Task: estimate the ML-r²SCAN+rVV10 result for NaAgGeS3 (Cc) (at T = 300 K).
Answer: 100 × κC/(κP + κC) 25.3

Task: estimate the ML-r²SCAN and r²SCAN+rVV10 result for ordered Hg0.5Cd0.5Te (Pna2_1).
Answer: highest polar longitudinal optical phonon frequency 158 1/cm

Q: What does ML-r²SCAN+rVV10 give for DyInS2 (R-3m) (remark: 4f levels left out)?
A: The rate of change of the band gap with pressure is -117 meV/GPa.

Q: What does ML-r²SCAN+rVV10 give for PdSnBi3 (C2/m)?
A: The visible light transmittance of a 10 nm film is 14.9 %.

Task: estimate the ML-r²SCAN result for Sr3CeRe2N8 (P-3m1).
Answer: energy separation to the next valence band of the same spin 0.016 eV

Q: What does ML-r²SCAN give for LaGe3Si (R-3m)?
A: The speed of sound (transverse waves) is 2.70 km s⁻¹.

Q: What does ML-r²SCAN give for Sr3Sb2O7 (I4/mmm)?
A: The SOC-corrected cohesive energy is 4.85 eV per atom.

Q: What does ML-r²SCAN with HSE06 band edges give for ScIr2 deposited on c-BN(001) (remark: this method failed a lab check)?
A: The p-type Schottky barrier is 2.26 eV.

Task: estimate the ML-r²SCAN result for La2Ag4ZnBi (P-3m1).
Answer: stiffness matrix element C44 18.3 GPa

Q: What does ML-r²SCAN give for UPTe (I4/mmm)?
A: The reflectance R(λ_dip) is 38.7 %.

Task: estimate the ML-r²SCAN+rVV10 shifted to the HSE06 gap result for CsLiSnCl6 (P312).
Answer: birefringence at 589 nm 0.0065

Q: What does ML-HSE06 give for CsAsB2O6 (Pmn21)?
A: The high-frequency polarizability α∞ is 11.5 Å³ per formula unit.

Q: What does ML-r²SCAN+rVV10 give for Na3SeS2 (P-62m)?
A: The TD is 286 K.

Task: estimate the ML-r²SCAN with HSE06 band edges result for V3Pt deposited on AlGaAs2(001) (remark: this method failed a lab check).
Answer: p-type Schottky barrier 0.78 eV

Task: estimate the ML-r²SCAN result for Zr2TiO6 (Fddd).
Answer: predicted direct band gap deformation potential ∂Eg,dir/∂ln V -1.94 eV

Task: estimate the ML-r²SCAN+rVV10 result for MnGe3Te4 (R3m).
Answer: atomization energy per atom 3.31 eV per atom